Rough figures, taken from calculations and perturbed at random

Calculations on La replacing a Hf atom paired with a Si atom occupying a Hf site in hafnon, HfSiO4 with approximate HSE06 yield a binding energy at E_F = the conduction band's bottom of -0.8 eV. With approximate HSE06, we obtain for a complex of fluorine substituting for sulfur and a fluorine atom occupying a sulfur site in 2H-MoS2 (P63/mmc) a binding energy for F_S(0) + F_S(0) → F_S–F_S(0) of -0.13 eV. Calculations on a single Si vacancy immediately neighbouring B at a site normally held by Si in zinc-blende SiGe (an ordered alloy) with approximate HSE06 (remark: B_Si–v_Si can rearrange into a lower defect; B_Si(-1) can rearrange into a lower defect) yield a defect-pair binding energy for B_Si(-1) + v_Si(+1) → B_Si–v_Si(0) of 0.87 eV. Calculations on the Ga_As-Te_As pair in zinc-blende GaAs (F-43m) with approximate HSE06 yield a pair binding energy (Ga_As(-1) + Te_As(+1) → Ga_As–Te_As(0)) of 0.43 eV. Calculations on B at a Ga site next to a Ga vacancy in hexagonal GaN with approximate HSE06 (remark: B_Ga–v_Ga can rearrange into a lower defect) yield a binding energy (positive if they attract) (between neutral defects) of 0.73 eV. Calculations on a complex of C on the O site and a Na interstitial in α-quartz SiO2 with approximate HSE06 (remark: C_O–Na_i(+1) is lower with its parts further apart) yield a binding energy associated with C_O(0) + Na_i(+1) → C_O–Na_i(+1) of 0.05 eV. With approximate HSE06, we obtain for a nearest-neighbor pair of zinc at an indium site and a N_O substitution in bixbyite In2O3 a binding energy (attraction positive) for N_O(+4) + Zn_In(-1) → N_O–Zn_In(+3) of 2.53 eV. Calculations on the nearest-neighbour configuration of interstitial F and Cl at a site normally held by O in monoclinic ZrO2 (P21/c) with approximate HSE06 (remark: F_i(+1) can rearrange into a lower defect; F_i can rearrange into a lower defect) yield a binding energy (positive if they attract) (Cl_O(+1) + F_i(+1) → Cl_O–F_i(+2)) of 2.48 eV. With approximate HSE06, we obtain for the 1NN complex of substitutional S on the O site with the N_O substitutional defect in monoclinic Ga2O3 a fixed-charge binding energy (q = -1) of -0.12 eV. With approximate HSE06, we obtain for Li on the Zn sublattice directly beside the S-on-O substitution in wurtzite ZnO (remark: Li_Zn probably holds its hole too weakly here; the host may rearrange around S_O(+2)) a binding energy for Li_Zn(-1) + S_O(+2) → Li_Zn–S_O(+1) of 1.56 eV. Calculations on an interstitial hydrogen atom next to vanadium substituting for silicon in 4H-silicon carbide with approximate HSE06 yield an E<sub>bind</sub> (vanadium<sub>Si</sub> (q = -1) + H<sub>i</sub> (q = -1) -> (vanadium<sub>Si</sub>–H<sub>i</sub>) (q = -2), positive means attraction) of 0.21 eV. Calculations on the Sb_Ge substitutional defect and Sb on the Ge sublattice side by side in Ge-I with approximate HSE06 yield a binding energy (positive if they attract) (Sb_Ge(+1) + Sb_Ge(+1) → Sb_Ge–Sb_Ge(+2)) of -0.62 eV. Calculations on substitutional F on the O site and the C_O substitutional defect side by side in monoclinic HfO2 (P21/c) with approximate HSE06 (remark: C_O–F_O(+7) has rearranged away from the named sites; C_O–F_O(+7) may not be converged; the host may rearrange around C_O(+6); C_O(+6) may not be converged) yield a fixed-charge binding energy for C_O(+6) + F_O(+1) → C_O–F_O(+7) of -1.13 eV. With approximate HSE06, we obtain for Ga on Hf's site next to La on Hf's site in HfZrO4 (Pc) (an ordered alloy) (remark: the host may rearrange around Ga_Hf–La_Hf(+1); a lower state of Ga_Hf–La_Hf(+1) may be missing; the host may rearrange around Ga_Hf(+1); the host may rearrange around La_Hf(+2)) a binding energy with the Fermi level at the host's own trapped hole's level of 1.28 eV. Calculations on Al on Y's site next to interstitial H in bixbyite Y2O3 with approximate HSE06 yield a complex binding energy for total charge -1 of 0.05 eV. With approximate HSE06, we obtain for S in place of one N atom next to a vacant N site in c-BN (remark: S_N–v_N(0) can rearrange into a lower defect; S_N–v_N can rearrange into a lower defect; v_N can rearrange into a lower defect) a fixed-charge binding energy (q = 0) of 2.69 eV. With approximate HSE06, we obtain for the nearest-neighbour configuration of one Si atom in place of a host Ga atom and an extra O atom between lattice sites in InGaZnO4 (P2/m) (an ordered alloy) a pair binding energy for a Fermi level at mid-gap of 0.22 eV. With approximate HSE06, we obtain for a nearest-neighbor pair of indium at a zinc site and substitutional aluminum on the zinc sublattice in cubic ZnSe a binding energy (attraction positive) for Al_Zn(+1) + In_Zn(+1) + 2 e⁻ → Al_Zn–In_Zn(0) of 0.11 eV. With approximate HSE06, we obtain for one Mg atom in place of a host Al atom and the Mg_Al substitutional defect on neighbouring sites in θ-Al2O3 a binding energy for Mg_Al(0) + Mg_Al(0) → Mg_Al–Mg_Al(0) of -0.18 eV.